Estimates from a network trained on simulations for materials that may not exist.

With ML-r2SCAN, we obtain for Zr6PdGe2 (#189) a bulk modulus under hydrostatic loading of 122 GPa.
With ML-r2SCAN, we obtain for BaY4Ca8 (#12) a bulk modulus under hydrostatic loading of 18 GPa.
Calculations on AgTh6S12 (#12) with ML-r2SCAN yield a bulk modulus under hydrostatic loading of 67 GPa.
Calculations on MgHf4Cu (#123) with ML-r2SCAN yield a bulk modulus under hydrostatic loading of 92 GPa.
Calculations on Zn16Co8NiIr2 (#156) with ML-r2SCAN yield a bulk modulus under hydrostatic loading of 143 GPa.
With ML-r2SCAN, we obtain for YbAl10Fe4Co13 (#6) a bulk modulus under hydrostatic loading of 162 GPa.
Calculations on CdZr4S8 (#6) with ML-r2SCAN yield a bulk modulus under hydrostatic loading of 37 GPa.
With ML-r²SCAN+rVV10, we obtain for Ag2Bi4Te7 (#166) a bulk modulus under hydrostatic loading of 38 GPa.
With ML-r2SCAN, we obtain for BaAg6Ga2 (#123) a bulk modulus under hydrostatic loading of 67 GPa.
Calculations on Cr6VCo (#139) with ML-r2SCAN yield a bulk modulus under hydrostatic loading of 113 GPa.
Calculations on LaAu2Al4As (#129) with ML-r2SCAN yield a bulk modulus under hydrostatic loading of 100 GPa.
Calculations on In3ThF7 (#1) with ML-r²SCAN+rVV10 yield a bulk modulus under hydrostatic loading of 24 GPa.